Please note that all values here are machine-learned estimates of the indicated method's results, not actual calculations or measurements. Some random noise has been added.

Within the estimated r2SCAN approximation, the interfacial segregation energy (energy at the preferred interface site, taking the semiconductor interior as zero) for one Au atom in an interstitial position at the buried interface of ScIn3 (relaxed from COD 1539387)-covered Si(001) (remark: an idealized interface) takes the value -3.08 eV.
The estimated HSE06 number for the pairing energy (isolated neutral defects minus neutral pair, positive if bound) of the Mn interstitial trapped at a vacant lattice site in Ge (Fd-3m) is about 3.4 eV.
For Te occupying one Si site at the SiGe(001) face beneath a layer of LaSi (FeB type) (remark: an idealized interface), estimated r2SCAN gives the segregation energy per dopant atom as about -3.1 eV.
Our estimated r2SCAN estimate of the segregation energy (final minus initial energy as the dopant leaves the semiconductor interior for the best interface site) for a single H interstitial at the interface of Ti5Si3 (Mn5Si3 type) on SiGe(001) (remark: an idealized interface) is -1.39 eV.
In the estimated r2SCAN description of Al occupying one Si site at the amorphous Al0.9Mg0.1O1.45/SiGe(001) interface (remark: an idealized interface; a learned potential made the glass), the minimum segregation energy (interface minus semiconductor interior, at the most favourable site) is -0.67 eV.
The value we adopt for the estimated HSE06 defect-pair binding energy of the Zn-on-Mo substitution and interstitial Sc side by side in bulk 2H-MoS2 (remark: all defects neutral) is 3.3 eV.
